Calculated results with some random noise added

wurtzite GaN (P63mc), Fe on Ga's site next to Li on Ga's site; approximate HSE06; complex binding energy (Fe_Ga× + Li_Ga′ → (Fe_Ga–Li_Ga)′, positive = bound) 0.47 eV